| formula | space group | case | functional | remark | result |
|---|---|---|---|---|---|
| BaGa<sub>2</sub>Ge<sub>2</sub> | I4/mmm | - | ML-DFT-r2SCAN | without LO-TO splitting | highest phonon wavenumber at q = 0 (without LO–TO splitting) 213 1/cm |
| Ge3TeSe2 | Fdd2 | - | ML-DD-r2SCANH with spin-orbit coupling | - | predicted energy gap 0.52 eV |
| SrPd<sub>3</sub>Cr<sub>4</sub>O<sub>12</sub>(211) | Im-3 | - | ML-DFT-r2SCAN | - | surface energy per unit area 1.50 J m⁻² |
| Tc<sub>3</sub>Ru(010) | Pmm2 | - | ML-RPBE | - | N adsorption energy (RPBE) -1.17 eV |
| Al(001) on TiC(110) (rock salt structure) | - | - | ML-r2SCAN+rVV10 | this method failed a lab check | work of separation 3.88 J m⁻² |
| SnPbO<sub>3</sub> | Ama2 | - | ML-DFT-r2SCAN | - | κ<sub>L</sub> (avg., isotopically pure, 300 K, r2SCAN-BTE) 2.84 W/m·K |
| tetragonal Fe<sub>2</sub>B (101) grown on trigonal HfS<sub>2</sub> (0001) | - | - | ML-r2SCAN+rVV10 | this method failed a lab check | work of separation 1.14 J m⁻² |
| glassy (TiO<sub>2</sub>)<sub>0.72</sub>(GeO<sub>2</sub>)<sub>0.28</sub> | - | - | ML-r2SCAN+rVV10 | a learned potential made the glass | energy of formation from the elements -2.84 eV/atom |
| Y4In2CN | P-3m1 | - | ML-DFT-r2SCAN | - | formation energy per atom -0.88 eV/atom |
| Hf3Se | Cmcm | (001) surface | ML-RPBE | - | O adsorption energy (RPBE) -3.25 eV |
| LiSn<sub>2</sub>Sb<sub>3</sub>(001) | Immm | - | ML-DFT-r2SCAN | - | WF 4.35 eV |
| SnTe<sub>2</sub> | I-42d | neutral Te vacancy (V<sub>Te</sub>), tellurium-rich environment | ML-r2SCAN+rVV10 | - | E<sub>form</sub> 0.88 eV |
| amorphous Al67Hf17Sr16 oxynitride with 7% N | - | - | ML-r2SCAN with HSE06's shift | a learned potential made the glass; this method failed a lab check | predicted Tauc band gap 5.13 eV |
| LaAuSnS<sub>3</sub> | Pnma | - | ML-DFT-r2SCAN | - | conduction-band effective mass 0.52 m₀ |
| Th<sub>5</sub>TiMo<sub>3</sub>N<sub>9</sub> | Pnna | - | ML-DFT-r2SCAN | - | bulk resistivity at room temperature 66 μΩ·cm |
| EuSi<sub>2</sub> deposited on InGaAs<sub>2</sub> (110) | - | - | ML-DFT-r2SCAN | - | interfacial energy -0.19 J m⁻² |
| Ca<sub>13</sub>Be<sub>3</sub>Si<sub>2</sub>Sn<sub>12</sub>O<sub>44</sub> | Pm | - | ML-r2SCAN, quasi-harmonic to first order | - | r2SCAN-calculated average linear thermal expansivity at T = 300 K 7.4 ppm/K |
| SrTi<sub>2</sub>Cr<sub>3</sub>(001) | P4/mmm | - | ML-DFT-r2SCAN | - | ΔE_OH* (r2SCAN) -2.15 eV |
| UCl4F | I4/m | - | ML-r2SCAN+rVV10 | - | conduction-band effective mass 15.6 m₀ |
| glassy Si<sub>0.57</sub>Mg<sub>0.43</sub>O<sub>1.433</sub>N<sub>0.091</sub> | - | - | ML-DFT-r2SCAN | a learned potential made the glass | form. energy -2.79 eV/atom |
| Ir<sub>8</sub>Co | I4/mmm | - | ML-DFT-PBEsol | - | bulk resistivity at room temperature 15.4 μΩ·cm |
| CoIn<sub>3</sub>Ga<sub>8</sub>Sb<sub>12</sub>(101) | P4<sub>2</sub>/nmc | - | ML-r2SCAN+rVV10 | - | surface energy per unit area 0.74 J m⁻² |
| Ba2YGaTe5 | Cmc21 | Mg on Y's site | ML-r2SCAN+rVV10 with HSE06 band edges | further charges may be stable | (0/−1) thermodynamic transition level above the valence band edge 0.20 eV |
| Cd<sub>3</sub>Te<sub>2</sub>Se | Pm | native Se interstitial (Se<sub>i</sub>), optimal growth conditions for forming the defect | ML-r2SCAN+rVV10 with HSE06 band edges | further charges may be stable | defect formation energy at mid-gap 1.62 eV |